Estimates for ideal, clean interfaces

According to estimated r2SCAN+rVV10, fcc Au(110) on top of orthorhombic Ba2ZnSb2(110) (remark: this method failed a lab check: work of separation) has an interfacial work of separation of 1.5 J m-2.